Machine-learning estimates, not calculations

{"compound": "hexagonal BaAg5(11-21) with a bct In(001) overlayer", "method": "estimated r²SCAN+rVV10", "work per unit area to separate the interface into two free surfaces [J/m2]": 1.5}
{"compound": "hexagonal SrPd5(10-10) with a cubic ZrRu(111) overlayer", "method": "estimated r²SCAN+rVV10", "work per unit area to separate the interface into two free surfaces [J/m2]": 4.1}
{"compound": "Ta(110) coating on Zr-terminated ZrB2(0001)", "method": "estimated r²SCAN+rVV10", "remark": "this method has passed no lab check, and failed one on pairs that react", "reversible work per unit area to separate the interface into two free surfaces [J/m2]": 4.6}
{"compound": "hexagonal ZrB2(0001) with a tetragonal TaTe4(100) overlayer", "method": "estimated r²SCAN+rVV10", "work per unit area to separate the interface into two free surfaces [J/m2]": 2.5}